At the ML-r²SCAN level, Ba₁₅Ti₅Nb₃Zn₆Au₃ (P6₃mc) shows a formation energy per atom of -0.13 eV atom⁻¹.

At the ML-HSE level, Sn(SO₃)₂ (P2₁/c) shows an electronic contribution to the dielectric constant of 2.94.

According to ML-r²SCAN, Rh at infinite dilution in Mo (P6₃/mmc) has a ΔH_sol (elemental solute reference) of 0.05 eV.

According to an ML model of the study of a defect (r2SCAN, against HSE06's band edges), Mg on Al's site in InAl3As4 (P-43m) (remark: further charges may be stable) has a defect formation energy at mid-gap under the most favorable growth conditions of 0.15 eV.

According to ML-r²SCAN, ScHf₂In₆ (P6/mmm) has an estimated energy band gap of 0.00 eV.

At the ML model of the study of a defect (r2SCAN, against HSE06's band edges) level, a tellurium-for-iodine substitution (TeI) in Al₄P₂I₃Br₃ (I4̄) (remark: further charges may be stable) shows a defect formation energy at mid-gap under the most favorable growth conditions of 0.67 eV.

At the ML-r2SCAN on a learned potential's paths level, nitrogen vacancy hopping in Sc₂InN (R3̄m) (path: the easiest) shows a barrier height for migration of 3.07 eV.

At the ML-r2SCAN, quasi-harmonic to first order level, InSb₃O₆ (R3̄) shows a mean linear thermal expansion coefficient at room temperature from r2SCAN of 8.9 ppm/°C.

At the ML-r2SCAN+rVV10 with HSE06 band edges level, Im-3m Na(100) on Pnma BaCu2Se2(100) (remark: this method failed a lab check) shows a ΦBn of 0.44 eV.

According to ML-HSE, Sr₆Zr₅Mo₆Pb₃O₃₄ (P1̄) has an estimated energy band gap of 1.09 eV.

At the ML-r²SCAN level, Ag₃NbSe₄ (P4̄3m) shows an isotropic average of the lattice thermal conductivity tensor at room temperature without isotopic disorder (phonon Boltzmann equation, r2SCAN meta-GGA) of 1.88 W/mK.

According to ML-r2SCAN+rVV10, the interface between Ta(110) and LiGaO₂(010) (remark: this method failed a lab check) has a work of interfacial separation per unit area of 2.51 J/m2.

At the ML-r²SCAN level, PtAu (P4/mmm) (remark: without LO-TO splitting) shows a highest phonon wavenumber at q = 0 (without LO–TO splitting) of 172 1/cm.

At the ML-r²SCAN level, amorphous SiO2/HfO2 with an oxide layer of 75% Be and 25% V (remark: a learned potential made the glass; this method failed a lab check; the HfO2 is largely crystalline) shows a gate threshold voltage shift of 0.089 V.

At the ML-r2SCAN and r2SCAN+rVV10 level, BiInO2F2 (P2/c) shows an electronic contribution to the dielectric constant of 3.97.

At the ML-r2SCAN+rVV10 level, Li8V9S2 (I4/mmm) shows a bulk elastic modulus of 44.1 GPa.

According to ML-r²SCAN, Gd₄RhIn (F4̄3m) has a shear modulus of 28.0 GPa.

According to ML-r2SCAN with HSE06 band edges, hydrogen in an interstitial position (Hᵢ) in K₂CdAu₄S₄ (Ibam) (in the growth environment that most promotes this defect) (remark: further charges may be stable) has an E_form (EF at midgap) of 1.70 eV.

According to ML-r2SCAN+rVV10, AgScO₂(0001) [R3̄m] on a MgPdF₆(213̄2̄) [R3̄] substrate (remark: this method failed a lab check) has an interface separation energy of 1.16 J/m2.

According to ML-r²SCAN, ZnIr₃Al₂ (P6/mmm) has a formation energy per atom of -0.56 eV atom⁻¹.

According to ML-r2SCAN+rVV10, NbSn₂Bi (C2) has an unscreened plasma frequency of 3.09 eV.

At the ML-r2SCAN+rVV10 with HSE06 band edges level, the interface between RuAl(110) and InTaO₄(1̄11) shows a ΦBn of 1.92 eV.

At the ML-r²SCAN level, glassy Nb₀.₈₅Si₀.₁₅O₂.₄₂₅ (remark: a learned potential made the glass) shows a low-frequency dielectric constant of 18.9.

According to ML-HSE, Mg2Sn2Sb3P (C2) has an estimated energy band gap of 1.09 eV.

According to ML-r2SCAN and r2SCAN+rVV10, Al₂GeTePd₂S₃ (Pm) has a static εr of 14.5.

According to ML-r2SCAN with HSE06 band edges, hydrogen in an interstitial position (Hᵢ) in BaCuSeF (P4/nmm) (remark: further charges may be stable) has a (0/−) level relative to the valence band maximum of 1.19 eV.

At the ML-r²SCAN level, a single Hf ↔ Pt site swap in HfPt₃O₈ (P1̄) (charge: 0) shows a formation energy of a pair of neighbouring anti-site defects of 0.14 eV.

At the ML-r²SCAN level, glassy B₀.₉₄Ti₀.₀₆O₁.₅₃ (remark: a learned potential made the glass) shows a low-frequency dielectric constant of 3.97.

According to ML-r²SCAN, Na₅(AsO₄)Se (C2/c) (remark: without LO-TO splitting) has a highest phonon wavenumber at q = 0 (without LO–TO splitting) of 816 1/cm.

According to ML-r2SCAN+rVV10, glassy Sb₄₅Se₂₈Te₂₇ (remark: a learned potential made the glass) has a formation energy per atom of -0.07 eV atom⁻¹.

According to ML-r²SCAN, Th₂Sc₂Al₂SiO₁₂ (Cc) has a formation energy per atom of -3.63 eV atom⁻¹.

According to ML-r²SCAN, ThSi (010) (Cmcm) has a WF of 2.72 eV.